Estimates for ideal, clean interfaces

bct Pa(101)/orthorhombic Ca2Si(011) interface; estimated r2SCAN+rVV10 (remark: this method failed a lab check: work of separation); separation work: 1.72 J m⁻²
hexagonal Ti(10-10)/wurtz-stannite Cu2MgSiS4(010) interface; estimated r2SCAN+rVV10 (remark: this method failed a lab check: work of separation); separation work: 2.4 J m⁻²
F-43m InSb(110) on Pnnm RuSb2(101); estimated r2SCAN+rVV10; separation work: 1.24 J m⁻²
tetragonal ZrO2(100)/tetragonal Sr3SiO5(100) interface; estimated r2SCAN+rVV10; separation work: 1.71 J m⁻²
cubic LaSe(100)/β-BeO2H2(011) interface; estimated r2SCAN+rVV10 (remark: this method failed a lab check: work of separation); separation work: 0.79 J m⁻²
monoclinic MnPS3(001)/orthorhombic Ag2SO4(001) interface; estimated r2SCAN+rVV10; separation work: 0.42 J m⁻²
Pm-3m LiTl(100) on Fm-3m ScS(100); estimated r2SCAN+rVV10; separation work: 0.75 J m⁻²
Zr(0001) on top of Li3PO4(010) (lithiophosphate structure); estimated r2SCAN+rVV10 (remark: this method failed a lab check: a work of adhesion's change between two substrates); ideal work of separation (W_sep): 0.95 J m⁻²
Y(0001) on BN(0001) (layered boron nitride structure); estimated r2SCAN+rVV10 (remark: this method failed its lab check); ideal work of separation (W_sep): 0.37 J m⁻²
Rh(001) on top of TaN-terminated TaN(0001) (ε-TaN structure); estimated r2SCAN+rVV10 (remark: this method has passed no lab check, and failed one on pairs that react); ideal work of separation (W_sep): 3.25 J m⁻²
cubic TaC(100)/monoclinic Ni3Sn4(001) interface; estimated r2SCAN+rVV10; separation work: 1.8 J m⁻²
hexagonal AlN(10-10)/orthorhombic Ca2Ge(001) interface; estimated r2SCAN+rVV10; separation work: 1.76 J m⁻²
tetragonal MnPd(110)/cubic CoSi2(111) interface; estimated r2SCAN+rVV10; separation work: 3.17 J m⁻²
Bi(0001) on top of RuO2(110) (rutile structure); estimated r2SCAN+rVV10 (remark: this method has passed no lab check, and failed one on pairs that react); ideal work of separation (W_sep): 0.91 J m⁻²
hexagonal Mo2GaC(0001)/C15 PrMg2(111) interface; estimated r2SCAN+rVV10; separation work: 3.36 J m⁻²
monoclinic ScTaO4(11-1)/monoclinic HgCdO2(100) interface; estimated r2SCAN+rVV10; separation work: 1.64 J m⁻²
P63/mmc Zr(10-10) on Fd-3m PrMg2(100); estimated r2SCAN+rVV10; separation work: 2.35 J m⁻²
cubic Mo3Ge(100)/B2 TbMg(100) interface; estimated r2SCAN+rVV10; separation work: 3.09 J m⁻²
cubic TaC(100)/cubic ThN(111) interface; estimated r2SCAN+rVV10; separation work: 2.79 J m⁻²
tetragonal NbPd3(001)/tetragonal TiAl3(112) interface; estimated r2SCAN+rVV10; separation work: 4.04 J m⁻²
P42/mnm TaO2(101) on P-62m TaN(10-10); estimated r2SCAN+rVV10; separation work: 3.96 J m⁻²
hexagonal Ru(10-10)/orthorhombic RbO(011) interface; estimated r2SCAN+rVV10 (remark: this method failed a lab check: work of separation); separation work: 0.72 J m⁻²
cubic Li2Te(110)/orthorhombic Bi2S3(100) interface; estimated r2SCAN+rVV10; separation work: 0.32 J m⁻²
WC-type ZrTe(10-11)/B27-TiB(001) interface; estimated r2SCAN+rVV10; separation work: 2.91 J m⁻²